ML-r²SCAN predicts that La4Sn5Si2 [P2/m, No. 10] has an elastic tensor component C12 of 40 GPa.
ML-r²SCAN gives Pb2MgIn [Fm-3m] an elastic tensor component C12 of 44 GPa.